Predictions of a model fitted to DFT (not simulated directly)

| formula | space group | case | functional | remark | result |
|---|---|---|---|---|---|
| CsAlMo2O8 (01-11) surface | P-3m1, trigonal | - | ML-r²SCAN | - | surface formation energy 0.3 J/m² |
| CaV2O6 | C2/m, monoclinic | W-on-vanadium substitution | ML-DD-RSH-CAM | further charges may be stable | charge-state transition level (1+/0) referenced to the VBM 4.1 eV |
| CaTi2O4 | Cmcm, orthorhombic | - | ML-PBEsol | - | formation energy from the elements -3.1 eV atom⁻¹ |
| glassy La-W-Al-O (cation ratio La:W:Al = 48:30:22) | - | - | ML-r²SCAN+rVV10 | a learned potential made the glass | modulus of elasticity in tension 68 GPa |
| Ni3Ga/a-Al2O3 interface | - | - | ML-r²SCAN | a learned potential made the glass | rigid work of separation 1.1 J/m² |
| BaReOs3Si4 | Cm, monoclinic | - | ML-r²SCAN | - | ω_p 2.5 eV |
| Cd2ZnTe3 | Cc, monoclinic | - | ML-r²SCAN+rVV10 | - | α_V/3 at 300 K 6 ppm/K |
| Na2HfTlCo3S7 | P2_1, monoclinic | for T = 300 K | ML-r²SCAN | - | lattice thermal conductivity κ_pure of isotopically pure material 0.6 W m-1 K-1 |
| BP | P6_3mc, hexagonal | antisite B on the P sublattice | ML-HSE06 | further charges may be stable | charge-state transition level (1+/0) referenced to the VBM 0.0 eV |
| Ca(111) on SrO(001) (rock salt structure) | - | - | ML-r²SCAN+rVV10 with HSE06 band edges | - | φ_Bn 0.7 eV |
| SrAl2Br8 | P2/c, monoclinic | - | ML-r²SCAN+rVV10 | - | hole effective mass 5 m₀ |
| CaSb2O6 | P-31m | Te on Sb's site | ML-HSE06 | further charges may be stable | charge-state transition level (1+/0) referenced to the VBM 3.9 eV |
| InGaSb2 (100) [zincblende (110)]/NbFeSb (110) | - | - | ML-r²SCAN+rVV10 | this method failed a lab check | work of interfacial separation 2.3 J/m² |
| YRh/6H-SiC (000-1) interface | - | - | ML-r²SCAN with HSE06 band edges | this method failed a lab check | φ_Bn 1.7 eV |
| amorphous Si56Ba19B13Al12 oxynitride with 48% N | - | - | ML-r²SCAN with HSE06's shift | a learned potential made the glass; this method failed a lab check | predicted optical gap E_opt from Tauc extrapolation 4.7 eV |
| LiVO3 | R3c, rhombohedral | Li vacancy, in the growth regime where the defect forms most readily | ML-r²SCAN with HSE06 band edges | further charges may be stable | formation energy with the Fermi level at midgap 1.1 eV |
| V impurity in Al at T = 800 K | - | - | ML-r²SCAN | - | intergranular segregation free energy -0.2 eV |
| Hf3BN2 | Immm, orthorhombic | - | ML-r²SCAN | - | predicted band-gap energy 0.0 eV |
| Mn | Im-3m, cubic | isolated Fe solute atom | ML-r²SCAN | - | solution enthalpy referenced to the pure solute element 0.0 eV |
| Ru (10-11)/1L GaSe | - | - | ML-r²SCAN+rVV10 | - | unrelaxed W_sep 1.2 J/m² |
| VAs2O7 | P2_1, monoclinic | neutral vanadium vacancy, V-rich growth conditions | ML-r²SCAN+U | - | formation energy 11.6 eV |
| Ba3Sr2V3O13 | P-3, trigonal | - | ML-r²SCAN+U | - | conduction-band effective mass 14 m₀ |
| ordered In0.25Al0.75Se | P6_3mc, hexagonal | - | ML-r²SCAN | - | K_0 21 GPa |
| Ba6Ca6Mg(CO3)13 | R3, rhombohedral | native O interstitial, in the growth regime where the defect forms most readily | ML-r²SCAN with HSE06 band edges | further charges may be stable | formation energy with the Fermi level at midgap 1.1 eV |
| Ga2TeSe | P-6m2 | - | ML-r²SCAN+rVV10 | - | lattice contribution to the thermal conductivity at 300 K (directional average, single isotope per element, r2SCAN + BTE) 12 W m-1 K-1 |
| ordered ZnTe0.25Se0.75 | Pmm2, orthorhombic | - | ML-r²SCAN+rVV10 | - | hole effective mass 0.5 m₀ |
| Na2BeSnSe4 | I-4 | (101) surface | ML-r²SCAN | - | surface formation energy 0.3 J/m² |
| GeSb2Te4 (0001)/NaHoS2 (0001) | - | - | ML-r²SCAN+rVV10 | this method failed a lab check | work of interfacial separation 0.3 J/m² |
| BeAlGa8CuSe23 | P-1, triclinic | - | ML-HSE06 | - | predicted band-gap energy 1.2 eV |
| La3Tl4Ge (100) surface | I4/mcm, tetragonal | - | ML-r²SCAN | - | E_vac − E_F 3.4 eV |
| SrSn (001)/In2O3 (100) | - | - | ML-r²SCAN+rVV10 | this method failed a lab check | work of interfacial separation 2.1 J/m² |
| glassy Si28.4Ge11O24.2N36.4 | - | - | ML-r²SCAN | a learned potential made the glass | total dielectric constant (electronic + ionic) 8 |